- tetragonal Al3GaZr2 (space group I41md): ML-r²SCAN predicted band gap 0.0 eV
- cubic Pb2Y2O7 (space group Fd-3m): ML-r²SCAN predicted band gap 1.6 eV
- tetragonal Sn2V2Ti2Rb3F19 (space group I4/mmm): ML-r²SCAN+U predicted band gap 1.2 eV
- rhombohedral Rb2K2GeSe2 (space group R-3m): ML-r²SCAN+rVV10 predicted band gap 0.7 eV